Calculated results with some random noise added

Q: What does approximate HSE06 give for the O vacancy immediately neighbouring the V_O defect in rhombohedral LaAlO3?
A: The +4/+2 thermodynamic level (from VBM) is 3.28 eV.

Task: estimate the approximate HSE06 result for Te on P's site next to a vacancy of Ga in zinc-blende GaP (remark: v_Ga can rearrange into a lower defect).
Answer: binding energy (positive if they attract) (Fermi level at the valence band's top) 1.39 eV